Estimates for ideal, clean interfaces

- A15 Cr$_3$Si(100)/tetragonal InBi(001): ML-estimated r2SCAN+rVV10 work of separation 1.89 J/m²
- P63/mmc PtSn(10-10) on P4/mmm MnPd(001): ML-estimated r2SCAN+rVV10 work of separation 2.95 J/m²
- orthorhombic BaCl$_2$(001)/orthorhombic SrCaGe(001): ML-estimated r2SCAN+rVV10 work of separation 0.91 J/m²
- TaN-terminated Ta$_2$N(−12−11) with a Pt(111) overlayer: ML-estimated r2SCAN+rVV10 (remark: this method has passed no lab check, and failed one on pairs that react) work of separation 5.02 J/m²
- tetragonal CdZnTe$_2$(001) [zincblende (100)]/tetragonal InGaSb$_2$(100) [zincblende (110)]: ML-estimated r2SCAN+rVV10 work of separation 0.49 J/m²
- rhombohedral Sr$_2$NI(0001)/wurtz-stannite AgCd$_2$GaS$_4$(010): ML-estimated r2SCAN+rVV10 work of separation 0.32 J/m²
- bcc W(110)/β-TeO$_3$(11-20): ML-estimated r2SCAN+rVV10 (remark: this method failed a lab check: work of separation) work of separation 6.03 J/m²
- P63/mmc C(0001) on C2/m Zn2V2O7(021): ML-estimated r2SCAN+rVV10 (remark: this method failed a lab check: work of separation) work of separation 0.23 J/m²
- P63mc BeO(11-20) on Fddd RuGa2(010): ML-estimated r2SCAN+rVV10 work of separation 0.55 J/m²
- HfS2 (0001)/Cs2PtCl6 (111) interface: ML-estimated r2SCAN+rVV10 work of separation 0.22 J/m²
- P63/mmc AuSn(0001) on Fd-3m LuRh2(100): ML-estimated r2SCAN+rVV10 work of separation 3.35 J/m²
- post-perovskite CaPtO$_3$(110)/tetragonal HfO$_2$(001): ML-estimated r2SCAN+rVV10 work of separation 2.18 J/m²